Output of a DFT surrogate for possibly hypothetical materials

Formula & Space group & System & Method & Remark & Result \\
\hline
ordered CdS0.5Se0.5 & P-4m2, #115 & chlorine incorporated on the selenium sublattice & ML-HSE06 & further charges may be stable & transition level above valence band (+1/0) 1.72 eV \\
RbCu3Se2 & R-3m, #166 & (11-23) face & ML-r2SCAN+rVV10 & - & ionization potential 3.98 eV \\